Within ML-r2SCAN+rVV10, Pm-3m ZrRh3(110) on Pnma IrSi(011) (remark: this method failed a lab check) is found to have a work of separation per unit area of 4.4 J m-2.
an Ag (111)/CaNb2O4 (010) junction was studied in ML-r2SCAN+rVV10 (remark: this method failed a lab check), where its work of separation per unit area equals 1.0 J m-2.
a VN (100)/Cr2AlC (0001) junction was studied in ML-r2SCAN+rVV10 (remark: this method failed a lab check), where its work of separation per unit area equals 3.7 J m-2.
a MgS (100)/InP (110) junction was studied in ML-r2SCAN+rVV10 (remark: this method failed a lab check), where its work of separation per unit area equals 0.4 J m-2.
Within ML-r2SCAN+rVV10, a FeS2 (100)/TlCl (100) junction (remark: this method failed a lab check) is found to have a work of separation per unit area of 0.4 J m-2.
Within ML-r2SCAN+rVV10, a hexagonal C (0001)/SrO (100) junction (remark: this method failed a lab check) is found to have a work of separation per unit area of 0.4 J m-2.
Within ML-r2SCAN+rVV10, a HfSe3 (001)/Mg2Si (111) junction (remark: this method failed a lab check) is found to have a work of separation per unit area of 0.7 J m-2.
Within ML-r2SCAN+rVV10, a SnS2 (0001)/BaSiN2 (010) junction (remark: this method failed a lab check) is found to have a work of separation per unit area of 0.6 J m-2.
Within ML-r2SCAN+rVV10, a hexagonal Si3N4 (0001)/TaC (100) junction (remark: this method failed a lab check) is found to have a work of separation per unit area of 2.7 J m-2.
Within ML-r2SCAN+rVV10, a FeAl6 (001)/CaMg2N2 (0001) junction, lattice match 2 (remark: this method failed a lab check) is found to have a work of separation per unit area of 1.5 J m-2.
a Fe (100)/Bi2O2Se (101) junction was studied in ML-r2SCAN+rVV10 (remark: this method failed a lab check), where its work of separation per unit area equals 1.6 J m-2.
a HfS2 (0001)/ZnAl2Se4 (100) junction was studied in ML-r2SCAN+rVV10 (remark: this method failed a lab check), where its work of separation per unit area equals 0.1 J m-2.
Within ML-r2SCAN+rVV10, a TaON (11-1)/ZrCl2 (0001) junction, lattice match 2 (remark: this method failed a lab check) is found to have a work of separation per unit area of 0.3 J m-2.
Pnma TiSi(110) on Cmcm Al2TiO5(010) was studied in ML-r2SCAN+rVV10 (remark: this method failed a lab check), where its work of separation per unit area equals 1.3 J m-2.
Within ML-r2SCAN+rVV10, P63mc ZnO(0001)A on C2/m Ni3Sn4(001), fit 2 (remark: this method failed a lab check) is found to have a work of separation per unit area of 1.9 J m-2.
P21/c La2SiO5(100) on P-3m1 Ti2O(0001) was studied in ML-r2SCAN+rVV10 (remark: this method failed a lab check), where its work of separation per unit area equals 1.9 J m-2.
Within ML-r2SCAN+rVV10, P6/mmm ThIr5(11-21) on Fm-3m Rh(110) (remark: this method failed a lab check) is found to have a work of separation per unit area of 5.2 J m-2.
Within ML-r2SCAN+rVV10, a ScAlN2 (010) [wurtzite (10-10)]/Al5C3N (0001) junction (remark: this method failed a lab check) is found to have a work of separation per unit area of 1.5 J m-2.
a Li (110)/Si2CN4 (100) junction was studied in ML-r2SCAN+rVV10 (remark: this method failed a lab check), where its work of separation per unit area equals 1.7 J m-2.
Within ML-r2SCAN+rVV10, an YZn (100)/Na2HgO2 (001) junction (remark: this method failed a lab check) is found to have a work of separation per unit area of 3.5 J m-2.
a TiAl (101)/Sb2Te2Se (0001) junction, lattice match 2 was studied in ML-r2SCAN+rVV10 (remark: this method failed a lab check), where its work of separation per unit area equals 1.0 J m-2.
R-3m LaSb5O12(10-14) on P-4m2 InGaP2(112) [zincblende (110)] was studied in ML-r2SCAN+rVV10 (remark: this method failed a lab check), where its work of separation per unit area equals 1.1 J m-2.
Pa-3 ZnSe2(100) on I-42d ZnSnP2(110), fit 3 was studied in ML-r2SCAN+rVV10 (remark: this method failed a lab check), where its work of separation per unit area equals 0.8 J m-2.
I23 Bi12GeO20(110) on P4/nmm ZrSiS(001) was studied in ML-r2SCAN+rVV10 (remark: this method failed a lab check), where its work of separation per unit area equals 0.5 J m-2.
Within ML-r2SCAN+rVV10, a cubic CdSe (110)/SnSb2Te4 (0001) junction (remark: this method failed a lab check) is found to have a work of separation per unit area of 0.3 J m-2.
Within ML-r2SCAN+rVV10, a NaCl (110)/CsGeI3 (11-20) junction (remark: this method failed a lab check) is found to have a work of separation per unit area of 0.2 J m-2.
Within ML-r2SCAN+rVV10, Fm-3m LaTe(100) on P4/nmm PrOBr(001) (remark: this method failed a lab check) is found to have a work of separation per unit area of 0.3 J m-2.
Within ML-r2SCAN+rVV10, a cubic TaN (100)/Bi2Se3O10 (110) junction (remark: this method failed a lab check) is found to have a work of separation per unit area of 1.9 J m-2.
a CoPt (001)/SiO2 (001) [I-42d] junction was studied in ML-r2SCAN+rVV10 (remark: this method failed a lab check), where its work of separation per unit area equals 2.1 J m-2.
a BeO (0001)A/Al (111) junction was studied in ML-r2SCAN+rVV10 (remark: this method failed a lab check), where its work of separation per unit area equals 1.6 J m-2.
Pm-3m SrZrO3(100) on Cmcm SnSe(010) was studied in ML-r2SCAN+rVV10 (remark: this method failed a lab check), where its work of separation per unit area equals 0.7 J m-2.
Pm-3m HfRu(110) on Fm-3m TiN(100) was studied in ML-r2SCAN+rVV10 (remark: this method failed a lab check), where its work of separation per unit area equals 2.7 J m-2.